Surrogate-model predictions

{"formula": "YCu5(11-21)/CdTe(110) junction", "xc": "ML-r2SCAN+rVV10", "remark": "this method failed a lab check: work of separation", "ideal work of separation [J/m^2]": 1.39}
{"formula": "A15 W(111)/Sc2Si2O7(010) junction", "xc": "ML-r2SCAN+rVV10", "remark": "this method failed a lab check: work of separation", "ideal work of separation [J/m^2]": 2.22}
{"formula": "Pm-3m ScPd3(110) on P63/mmc YSF(10-10)", "xc": "ML-r2SCAN+rVV10", "remark": "this method failed a lab check: work of separation", "ideal work of separation [J/m^2]": 1.24}
{"formula": "ZrOS(110)/Pb2ZrTiO6(100) [perovskite (110)] junction", "xc": "ML-r2SCAN+rVV10", "ideal work of separation [J/m^2]": 1.73}
{"formula": "Nb3Au(111)/BaF2(111) junction", "xc": "ML-r2SCAN+rVV10", "remark": "this method failed a lab check: work of separation", "ideal work of separation [J/m^2]": 1.44}
{"formula": "BAs(110)/cubic CdS(110) junction", "xc": "ML-r2SCAN+rVV10", "ideal work of separation [J/m^2]": 0.75}
{"formula": "W2C(111)/Ag2F(01-11) junction", "xc": "ML-r2SCAN+rVV10", "ideal work of separation [J/m^2]": 2.67}
{"formula": "Ir2P(100)/PtF4(010) junction", "xc": "ML-r2SCAN+rVV10", "remark": "this method failed a lab check: work of separation", "ideal work of separation [J/m^2]": 2.21}
{"formula": "I4/mmm Y2BiO2(001) on Im-3 IrAs3(100)", "xc": "ML-r2SCAN+rVV10", "remark": "this method failed a lab check: work of separation", "ideal work of separation [J/m^2]": 2.63}
{"formula": "TbTe(100)/Ru2B3(10-11) junction", "xc": "ML-r2SCAN+rVV10", "ideal work of separation [J/m^2]": 2.26}
{"formula": "body-centered cubic W(110)/MgSe2(110) junction", "xc": "ML-r2SCAN+rVV10", "remark": "this method failed a lab check: work of separation", "ideal work of separation [J/m^2]": 2.75}
{"formula": "Nb(110)/B-terminated TiB2(0001) interface", "xc": "ML-r2SCAN+rVV10", "remark": "this method has passed no lab check, and failed one on pairs that react", "ideal work of separation [J/m^2]": 6.96}
{"formula": "R-3m KYS2(10-14) on P-43m Cu3TaSe4(110)", "xc": "ML-r2SCAN+rVV10", "ideal work of separation [J/m^2]": 0.68}
{"formula": "TaB2(0001)/NiSi(001) junction", "xc": "ML-r2SCAN+rVV10", "ideal work of separation [J/m^2]": 4.37}
{"formula": "R-3m Bi(01-12) on I4/mcm CuAl2(101)", "xc": "ML-r2SCAN+rVV10", "ideal work of separation [J/m^2]": 1.29}
{"formula": "LaSn3(110)/Ca3AsN(100) junction", "xc": "ML-r2SCAN+rVV10", "remark": "this method failed a lab check: work of separation", "ideal work of separation [J/m^2]": 1.63}
{"formula": "YNi2(111)/LaPd3(110) junction", "xc": "ML-r2SCAN+rVV10", "ideal work of separation [J/m^2]": 3.41}
{"formula": "P63/mmc Hf3Al3C5(0001) on Fd-3m Si(111)", "xc": "ML-r2SCAN+rVV10", "remark": "this method failed a lab check: work of separation", "ideal work of separation [J/m^2]": 3.01}
{"formula": "CuS2(110)/Ba2Nb5O9(001) junction", "xc": "ML-r2SCAN+rVV10", "ideal work of separation [J/m^2]": 1.6}
{"formula": "SrS(100)/InGaAs2(100) [zincblende (110)] junction", "xc": "ML-r2SCAN+rVV10", "ideal work of separation [J/m^2]": 0.38}
{"formula": "NbSb2(001)/Nb2C(100) junction", "xc": "ML-r2SCAN+rVV10", "ideal work of separation [J/m^2]": 4.15}
{"formula": "CaF2(111)/TlSbTe2(0001) junction", "xc": "ML-r2SCAN+rVV10", "ideal work of separation [J/m^2]": 0.19}
{"formula": "SrTl(111)/MoP(0001) junction", "xc": "ML-r2SCAN+rVV10", "ideal work of separation [J/m^2]": 2.76}
{"formula": "Tc(10-10)/RbHoSe2(10-14) junction", "xc": "ML-r2SCAN+rVV10", "remark": "this method failed a lab check: work of separation", "ideal work of separation [J/m^2]": 1.48}
{"formula": "Fm-3m Co(110) on Fm-3m Pd(111)", "xc": "ML-r2SCAN+rVV10", "ideal work of separation [J/m^2]": 4.03}
{"formula": "tetragonal MoO2(100)/MnPt(101) junction", "xc": "ML-r2SCAN+rVV10", "ideal work of separation [J/m^2]": 1.77}
{"formula": "AgBr(111)/NaErS2(0001) junction", "xc": "ML-r2SCAN+rVV10", "ideal work of separation [J/m^2]": 1.1}
{"formula": "Hf5Si3(10-10)/Zn2V2O7(021) junction", "xc": "ML-r2SCAN+rVV10", "remark": "this method failed a lab check: work of separation", "ideal work of separation [J/m^2]": 3.56}
{"formula": "hexagonal NbN(10-10)/AgCoO2(0001) junction", "xc": "ML-r2SCAN+rVV10", "remark": "this method failed a lab check: work of separation", "ideal work of separation [J/m^2]": 1.66}
{"formula": "Pnnm CrB4(100) on Pnnm PtGe2(110)", "xc": "ML-r2SCAN+rVV10", "ideal work of separation [J/m^2]": 3.12}
{"formula": "FeAl3Si2(110)/BaPd(010) junction", "xc": "ML-r2SCAN+rVV10", "ideal work of separation [J/m^2]": 1.77}
{"formula": "hexagonal Co(10-11)/YNiSb(110) junction", "xc": "ML-r2SCAN+rVV10", "remark": "this method failed a lab check: work of separation", "ideal work of separation [J/m^2]": 2.72}